Predictions of a model fitted to DFT for materials that may not exist (not calculations).

R-3m B13C2(0001) on Pnna BiNbO4(010); ML-r²SCAN+rVV10 (remark: this method failed a lab check); work of separation: 2.18 J/m²
double perovskite lanthanum magnesium titanate, Y_La; ML-r²SCAN with HSE06 band edges (remark: further charges may be stable); transition level above valence band (+1/0): 0.61 eV
Fr2LiMg2AlF10 (space group P-1); ML-r2SCAN; formation energy: -3.58 eV per atom
PuCdBa₂O₆(133̄) slab (space group #14); an ML model of the study of adsorption in HSE06+D4 (starting from r²SCAN's structures); adsorption energy of H by HSE06+D4: -1.45 eV
Ca2SiO4 (space group P21/c); ML-HSE06 (remark: without LO-TO splitting); highest zone-center phonon frequency: 1001 cm⁻¹
iron(II) dihydrogen pyrophosphate(110) slab (space group #15), from the bulk band edges; ML-HSE06; ionization potential: 6.57 eV
bilayer of HfPtSe₄; ML-r²SCAN+rVV10 (remark: this method failed a lab check); work of separation: 0.319 J/m²
Fe2CoAl (space group F-43m), Co and Fe on each other's sites, charge: 0; ML-r2SCAN; energy to exchange two nearby atoms: -0.19 eV